C16H19FO3 (space group P-1, no. 2) by ML-r²SCAN+rVV10 => conduction-band effective mass 9.0 m0
Bi8Sc4Y10Ca2O35 (space group P1, no. 1) by ML-DFT-r2SCAN => conduction-band effective mass 1.12 m0
Sr2GaBiP4O7 (space group Pc) by ML-r²SCAN+rVV10 => conduction-band effective mass 0.65 m0
InZn3CuS5 (space group C2221, no. 20) by ML-r²SCAN+rVV10 => conduction-band effective mass 0.189 m0
NaScCrMoO8 (space group I-4) by ML-DFT-r2SCAN => conduction-band effective mass 2.55 m0
ordered Si0.5Ge1.5Te6Mo1.5W1.5Os2 (space group P21/c, no. 14) by ML-DFT-r2SCAN => conduction-band effective mass 0.74 m0
NaAsTeO6 (space group P-31c, no. 163) by ML-DFT-r2SCAN => conduction-band effective mass 0.51 m0
Cr3Ga5O12 (space group P21/m, no. 11) by ML-DFT-r2SCAN => conduction-band effective mass 3.0 m0
AlLi3As2 (space group Ibam, no. 72) by ML-DFT-r2SCAN => conduction-band effective mass 0.41 m0
CsFr2InBr6 (space group R3) by ML-r²SCAN+rVV10 => conduction-band effective mass 0.70 m0
Zn4Sn2O10 (space group Imm2, no. 44) by ML-DFT-r2SCAN => conduction-band effective mass 0.41 m0
GaInCdS4 (space group I-4, no. 82) by ML-DFT-r2SCAN => conduction-band effective mass 0.237 m0
Hf2H7ClN4S (space group P21/c, no. 14) by ML-r²SCAN+rVV10 => conduction-band effective mass 2.42 m0
Ag2PtF6 (space group R-3) by ML-r²SCAN+rVV10 => conduction-band effective mass 3.2 m0
C10H8AgN3O2 (space group P2/c, no. 13) by ML-r²SCAN+rVV10 => conduction-band effective mass 4.2 m0
Sr2RuO5 (space group I4mm) by ML-DFT-r2SCAN => conduction-band effective mass 7.1 m0